All values below are estimates from a machine-learned model of what the named method would give, not calculations or measurements. Some random noise has been added.

The ML-predicted r2SCAN+rVV10 relaxed adhesion energy (work per area to split the interface, minimized over which surface keeps the impurity) for an overlayer of Cu(111) on Co2Si-type Ni2Si(210) with F at a coverage of 1/3 ML at the buried interface (remark: this method has passed no lab check, and failed one on pairs that react) is 1.32 J/m2.
In this work, the relaxed separation work for the Pt(111)/HfO2(101) (tetragonal zirconia structure) stack with 2.2 atoms/nm² of C between the layers (remark: this method failed a lab check: a work of adhesion's change between two substrates) at the ML-predicted r2SCAN+rVV10 level is about 1.1 J/m².
For an overlayer of CuZn(110) on C40-type TaSi2(11-21) with 4.3 atoms/nm² of N at the buried interface (remark: not checked against measurements), we find the ML-predicted r2SCAN work of separation after relaxation to be 1.6 J/m2.
If you need the relaxed adhesion energy (work per area to split the interface, minimized over which surface keeps the impurity) for Cu(111) on B-ended aluminium diboride-type NbB2(0001) with a sheet density of 5.3e14 C atoms per cm² where the two meet (remark: this method has passed no lab check, and failed one on pairs that react), ML-predicted r2SCAN+rVV10 gives 2.78 J/m².
Applied to Ti-ended TiB2(0001) (aluminium diboride structure) coated with Au(111), with F at a dose of 5.4e14 cm^-2 at the boundary (remark: not checked against measurements), ML-predicted r2SCAN gives the impurity-modified work of separation as 1.38 J/m2.
We report the ML-predicted r2SCAN+rVV10 relaxed separation work for an overlayer of Os(0001) on C-ended tungsten carbide-type WC(0001) with O at 6.8 atoms per nm² at the buried interface (remark: this method has passed no lab check, and failed one on pairs that react) as about 1.5 J/m².
The predicted work of adhesion (energy per area to part the interface into relaxed surfaces, leaving the impurity where the energy is lower) for the Ga(010)/WSi-ended W5Si3-type W5Si3(110) interface with Ti at 1.14 monolayer coverage (remark: this method has passed no lab check, and failed one on pairs that react), using ML-predicted r2SCAN+rVV10, is about 3.9 J/m².
Modelling NiAl(110) on TiC(110) (rock salt structure) with 8.8e14 H atoms per square centimetre between them (remark: this method has passed no lab check, and failed one on pairs that react) with ML-predicted r2SCAN+rVV10, one finds that the relaxed separation work is 2.2 J/m2.
For rock salt-type TiN(110) coated with Co(0001), with a sheet density of 6.3e14 O atoms per cm² at the boundary (remark: not checked against measurements), ML-predicted r2SCAN gives the relaxed separation work as 1.14 J/m².
Checked the ML-predicted r2SCAN+rVV10 relaxed work of separation (cost per unit area of detaching the film, with the impurity on the more favourable face) for an interface holding 6.1 Mg atoms per square nanometre between Ir(111) and CaWO4(001) (scheelite structure) (remark: this method failed a lab check: a work of adhesion's change between two substrates) and got 1.2 J/m2.
When the Rh(001)/scheelite-type BaWO4(001) boundary decorated with C at a coverage of 0.33 ML (remark: this method failed a lab check: a work of adhesion's change between two substrates) is treated with ML-predicted r2SCAN+rVV10, the relaxed adhesion energy (work per area to split the interface, minimized over which surface keeps the impurity) is 0.56 J/m².
For a system consisting of the Sn(100)/ZrN(001) (rock salt structure) interface after the addition of 9.5 atoms/nm² of Si (remark: this method has passed no lab check, and failed one on pairs that react), the ML-predicted r2SCAN+rVV10 relaxed work of separation (impurity left on the energetically preferred surface) is 1.1 J/m².
Based on ML-predicted r2SCAN, the relaxed interfacial work of separation for rhenium diboride-type ReB2(10-10) covered first with 12.0 Mn atoms per square nanometre and then with Cd(0001) (remark: not checked against measurements) is estimated at 2.8 J/m².
[ML-predicted r2SCAN] The relaxed separation energy per unit area for the interface between Sb(0001) and NiSi(111) (MnP structure) containing a sheet density of 2.6e14 C atoms per cm² (remark: not checked against measurements) is 0.5 J/m².
